Estimated by a model fitted to DFT

formula, space group, system, functional, diffusion barrier [eV]
HfSiO4, I41/amd, "mobile interstitial Fe in charge state +2, zircon-type", ML-estimated r2SCAN, 0.55